Neural-network predictions for materials that may not exist (not simulated directly):

When NaGa₂AsSe₂ (space group Ama2, No. 40) is calculated with ML-r²SCAN, the electronic permittivity by r2SCAN is 6.81.

We ran ML-r²SCAN on calcium bismuth oxide (Ca₃Bi₂O₈) (space group R3̄m, No. 166) and found that its electronic permittivity by r2SCAN is 4.02.

We ran ML-HSE06 on MgRuTeO₆ (space group P6₃, No. 173) and found that its electronic permittivity is 5.10.

We ran ML-r2SCAN and HSE06 on yttrium lithium oxide (Y₃LiO₇) (space group Amm2, No. 38) and found that its electronic permittivity is 3.40.

We ran ML-r²SCAN on BaLa2ZnO5 (space group I4/mcm) and found that its electronic permittivity is 4.45.

We ran ML-HSE06, on the structure from r2SCAN+rVV10 on TiTeSe₂O₈ (space group C2/c, No. 15) and found that its electronic permittivity in HSE06 is 4.24.

When VMoO₅F (space group P1̄, No. 2) is calculated with ML-HSE06, the electronic permittivity is 4.76.

When Ca(PF6)F (space group P-1) is calculated with ML-HSE06, the electronic permittivity is 1.94.

When C₁₇H₁₅NO₂S (space group P1̄, No. 2) is calculated with ML-HSE06, the electronic permittivity is 3.00.

We ran ML-HSE06 on ZnGaInTeSe3 (space group P21/m) and found that its electronic permittivity is 6.78.

We ran ML-r2SCAN+U and HSE06 on Ba2GdSeO6 (space group C2/m) and found that its electronic permittivity is 4.25.

We ran ML-HSE06 on sodium lanthanum niobium oxide (NaLa₂NbO₆) (space group P2₁/c, No. 14) and found that its electronic permittivity is 4.10.

When CsK₃Li₁₂Ti₄O₁₆ (space group I4/m, No. 87) is calculated with ML-r²SCAN, the electronic permittivity by r2SCAN is 3.08.

When Ba₉As₂Se₆ (space group Pnnm, No. 58) is calculated with ML-HSE06, the electronic permittivity is 5.49.

We ran ML-r2SCAN and r2SCAN+rVV10 on ordered GeS₀.₈₇₅Se₀.₁₂₅ (space group R3m, No. 160) and found that its electronic permittivity is 11.3.

We ran ML-HSE06 on Sr2NbP3 (space group C2/c) and found that its electronic permittivity is 9.8.